{"compound": "Sr₂EuTaO₆", "space_group": "#148", "method": "ML-r²SCAN shifted to the HSE06 gap", "νd": 36.5}
{"compound": "Sc3MoO6", "space_group": "R-3", "method": "ML-r²SCAN shifted to the HSE06 gap", "νd": 20.3}
{"compound": "TiC6O4N8H4", "space_group": "I-4m2", "method": "ML-r²SCAN+rVV10 shifted to the HSE06 gap", "νd": 22.2}
{"compound": "Sr₂CeTaO₆", "space_group": "#225", "method": "ML-r²SCAN+U shifted to the HSE06 gap", "νd": 32.6}
{"compound": "TlH₂Br₃", "space_group": "#15", "method": "ML-r²SCAN shifted to the HSE06 gap", "νd": 21.8}
{"compound": "Bi₆ZnO₄(VO₄)₄", "space_group": "#7", "method": "ML-r²SCAN shifted to the HSE06 gap", "νd": 20.5}
{"compound": "RbK₂NpO₅", "space_group": "#71", "method": "ML-r²SCAN shifted to the HSE06 gap", "νd": 21.0}
{"compound": "Ba₂Ni₇F₁₈", "space_group": "#2", "method": "ML-r²SCAN+U shifted to the HSE06 gap", "νd": 73}
{"compound": "NaEuP₂O₇", "space_group": "#14", "method": "ML-r²SCAN shifted to the HSE06 gap", "νd": 13.0}
{"compound": "CsTl2BrF2", "space_group": "P21/m", "method": "ML-r²SCAN+rVV10 shifted to the HSE06 gap", "νd": 18.3}
{"compound": "K2TlPdBr5", "space_group": "R-3", "method": "ML-r²SCAN+rVV10 shifted to the HSE06 gap", "νd": 7.4}
{"compound": "SrYSe₂F", "space_group": "#129", "method": "ML-r²SCAN shifted to the HSE06 gap", "νd": 12.6}